Values estimated by a neural network (not simulated directly)

[ML-r²SCAN] a-SiO2–Zr3Pt interface (remark: a learned potential made the glass): W_sep (unrelaxed) = 2.80 J/m²
[ML-r²SCAN] crystalline Ti3Al on amorphous HfO2 with 4.5 O/nm² between them (remark: a learned potential made the glass): W_sep (unrelaxed) = 3.79 J/m²
[ML-r²SCAN] a-ZrO2–Ru3Pb interface (remark: a learned potential made the glass): W_sep (unrelaxed) = 0.36 J/m²
[ML-r²SCAN] CaRu on amorphous HfSiO4 (remark: a learned potential made the glass): W_sep (unrelaxed) = 2.12 J/m²
[ML-r²SCAN] a-ZrO2–Fe3Al interface, with 2 interfacial O atoms per nm² (remark: a learned potential made the glass): W_sep (unrelaxed) = 2.84 J/m²
[ML-r²SCAN] largely disordered Sc3Ni on amorphous HfSiO4 (remark: a learned potential made the glass): W_sep (unrelaxed) = 3.71 J/m²
[ML-r²SCAN] Pt3La on amorphous SiO2 (remark: a learned potential made the glass): W_sep (unrelaxed) = 1.22 J/m²
[ML-r²SCAN] a-SiO2–AgC interface (remark: a learned potential made the glass): W_sep (unrelaxed) = 0.45 J/m²
[ML-r²SCAN] a-ZrO2–crystalline Ir3Ni interface, with 2 interfacial O atoms per nm² (remark: a learned potential made the glass): W_sep (unrelaxed) = 1.81 J/m²
[ML-r²SCAN] a-SiO2–Re3Ti interface (remark: a learned potential made the glass): W_sep (unrelaxed) = 2.28 J/m²
[ML-r²SCAN] a-ZrO2–crystalline TaZr interface (remark: a learned potential made the glass): W_sep (unrelaxed) = 4.05 J/m²
[ML-r²SCAN] a-HfSiO4–crystalline TaAlC2 interface (remark: a learned potential made the glass): W_sep (unrelaxed) = 1.37 J/m²
[ML-r²SCAN] a-HfO2–AlSr interface, with 4.5 interfacial O atoms per nm² (remark: a learned potential made the glass): W_sep (unrelaxed) = 2.75 J/m²
[ML-r²SCAN] largely disordered AlIr on amorphous ZrO2 with 7 O/nm² between them (remark: a learned potential made the glass): W_sep (unrelaxed) = 4.11 J/m²
[ML-r²SCAN] a-HfO2–Pt3La interface (remark: a learned potential made the glass): W_sep (unrelaxed) = 2.49 J/m²
[ML-r²SCAN] a-SiO2–largely disordered Ni3Sr interface (remark: a learned potential made the glass): W_sep (unrelaxed) = 2.34 J/m²
[ML-r²SCAN] a-Al2O3–Mo3Zr interface (remark: a learned potential made the glass): W_sep (unrelaxed) = 2.72 J/m²
[ML-r²SCAN] a-HfSiO4–crystalline IrSc interface (remark: a learned potential made the glass): W_sep (unrelaxed) = 3.19 J/m²
[ML-r²SCAN] a-HfO2–Ru3Be interface, with 2 interfacial O atoms per nm² (remark: a learned potential made the glass): W_sep (unrelaxed) = 2.56 J/m²
[ML-r²SCAN] a-SiO2–Sb3Be interface (remark: a learned potential made the glass): W_sep (unrelaxed) = 0.31 J/m²
[ML-r²SCAN] a-HfO2–HfW interface (remark: a learned potential made the glass): W_sep (unrelaxed) = 3.71 J/m²
[ML-r²SCAN] a-HfO2–crystalline TaTiC2 interface, with 7 interfacial O atoms per nm² (remark: a learned potential made the glass): W_sep (unrelaxed) = 2.73 J/m²
[ML-r²SCAN] a-ZrO2–Cu3Al interface (remark: a learned potential made the glass): W_sep (unrelaxed) = 1.54 J/m²
[ML-r²SCAN] a-ZrO2–Ni3Pb interface, with 4.5 interfacial O atoms per nm² (remark: a learned potential made the glass): W_sep (unrelaxed) = 1.93 J/m²